Machine-learning estimates, not calculations

According to surrogate DFT-HSE06, a pair made of a substitutional B impurity at the Al site and a substitutional Se impurity at the O site in alpha-aluminum oxide (space group #167) (remark: shallow levels aren't counted) has an ε(3+/2+) − E<sub>v</sub> of 0.75 eV.
According to estimated DFT-HSE06, a pair made of a substitutional W impurity at the Hf site and a substitutional W impurity at the Hf site in baddeleyite-type hafnia has a pair binding energy for Fermi level at the conduction band minimum (> 0 is attractive) of -0.29 eV.
According to ML-estimated DFT-HSE06, a pair made of a substitutional Si impurity at the Al site and Mn at an interstitial site in w-aluminum nitride has a pair binding energy for Fermi level at the valence band maximum (> 0 is attractive) of -1.77 eV.
At the ML-predicted DFT-HSE06 level, migration of the Mn<sub>Cd</sub>–v<sub>Cd</sub> pair in zinc-blende cadmium telluride (1- charge state) shows a migration barrier of 1.34 eV.